Provenance: each value below was estimated by a machine-learned model emulating the named method, and none was calculated or measured. Some random noise has been added.

Modelling a single Mg2GeV defect in silicon (remark: all defects neutral) with surrogate HSE06, one finds that the total cluster binding energy is 5.0 eV.
If you need the defect-pair binding energy for the Bi_N substitutional defect paired with one Bi atom in place of a host N atom at nearest-neighbour distance in cubic BN (remark: all defects neutral), surrogate HSE06 gives about 1.13 eV.
The surrogate r2SCAN functional places the relaxed separation work (lower of the values for leaving the impurity on the film or on the substrate) for In(101)/C40-type TaSi2(11-21) with C impurities at 1.0e15 cm⁻² between film and substrate (remark: not checked against measurements) at about 1.0 J/m².
Checked the surrogate HSE06 binding energy (neutral pair relative to its separate neutral parts, positive if bound) for a defect pair in Cu2O (Pn-3m) with Sn on the Cu sublattice next to Co at an interstitial site and got 1.9 eV.
As for Se on a host lattice site at the TaMoN/Si(001) interface (remark: an idealized interface), the segregation energy (minimum dopant energy over interface sites minus its energy within the semiconductor) with surrogate r2SCAN comes out at -2.3 eV.
For a system consisting of P occupying one Si site at the SiGe(001) face beneath a layer of CoSi (FeSi type) (remark: an idealized interface), the surrogate r2SCAN best-site segregation energy is -0.7 eV.
For reference, the surrogate HSE06 attachment energy (one extra neutral interstitial joining a neutral cluster, positive if bound) for F at an interstitial site bound to the vacancy-centred P4V cluster in germanium is about 1.03 eV.
Estimated neutral-pair binding energy (positive when the pair is more stable than its separate neutral parts) for a pair of adjacent defects in silicon comprising a single Ni interstitial and C substituting for Si (surrogate HSE06): 0.20 eV.
If you need the relaxed work of separation for ZnGa2O4(001) (spinel structure) covered first with 11.6 atoms/nm² of Mn and then with Ir(111) (remark: this method failed a lab check: a work of adhesion's change between two substrates), surrogate r2SCAN+rVV10 gives about 3.0 J/m².
The predicted minimum segregation energy (interface minus semiconductor interior, at the most favourable site) for one N atom in place of a host Si atom at an interface site in the W/Si(001) stack (remark: an idealized interface), using surrogate r2SCAN, is -1.5 eV.
Estimated separation energy per unit area (after relaxation, impurity kept on the side that minimizes the energy) for the Ni(001)/baddeleyite-type HfO2(001) junction incorporating a sheet density of 5.7e14 Ti atoms per cm² (remark: not checked against measurements) (surrogate r2SCAN): 1.7 J/m².
Modelling As substituting for Si where Y (hcp) meets Si(110) (remark: an idealized interface) with surrogate r2SCAN, one finds that the energy of segregation (dopant at the optimal interface site minus dopant in the semiconductor) is -1.63 eV.
For reference, the surrogate HSE06 binding energy (separated minus paired, all defects neutral) for the nearest-neighbour pair of an extra Ti atom on the monolayer and the Zr adatom in monolayer WSe2 is about 2.49 eV.
This section concerns a film of Sr(111) on CuAl2-type W2B(101) with 4.1 atoms of B per square nanometre at the interface (remark: this method has passed no lab check, and failed one on pairs that react), whose film-substrate work of separation (including relaxation, with the impurity remaining on the surface where it is more stable) in surrogate r2SCAN+rVV10 is about 2.0 J/m2.
The surrogate HSE06 functional places the defect-defect binding energy for wurtzite AlN with an extra Ag atom between lattice sites sitting right next to Sr at a site normally held by Al (remark: all defects neutral) at 5.3 eV.
